Surrogate-model predictions

NaI (110) [Fm-3m]/ZnS (110) [F-43m] interface by ML-r2SCAN+rVV10 -> work of separation 0.4 J/m²
WC (10-10) [P-6m2]/PtCoO₂ (0001) [R-3m] interface by ML-r2SCAN+rVV10 -> work of separation 5.8 J/m²
P21/c MoO2(10-1) on I4/mmm In(101) by ML-r2SCAN+rVV10 -> work of separation 0.8 J/m²
Ba₂Nb₅O₉ (001) [P4/mmm]/Mo (110) [Im-3m] interface by ML-r2SCAN+rVV10 -> work of separation 2.1 J/m²
Co₂AlSi₂ (0001) [P-3m1]/TmAu (110) [Pm-3m] interface by ML-r2SCAN+rVV10 -> work of separation 2.9 J/m²
SrO (100) [Fm-3m]/FeSe₂ (010) [Pnnm] interface by ML-r2SCAN+rVV10 -> work of separation 0.5 J/m²
ZnF₂ (110) (rutile type) covered by Al₃Sc (111) by ML-r2SCAN+rVV10 (remark: this method failed a lab check: a work of adhesion's change between two substrates) -> work of separation 1 J/m²
CaGa₂As₂ (10-14) [R-3m]/KBr (110) [Fm-3m] interface by ML-r2SCAN+rVV10 -> work of separation 0.3 J/m²